Predictions of a model fitted to DFT for known or invented materials (not simulated directly)

We ran ML-r2SCAN on ZnNi2Au3 [Fd-3m] and found that its interconnect figure of merit ρλ is 12.8 ×10⁻¹⁶ Ω m². We ran ML-r2SCAN on PdHf3O [I4/m] and found that its interconnect figure of merit ρλ is 18.3 ×10⁻¹⁶ Ω m².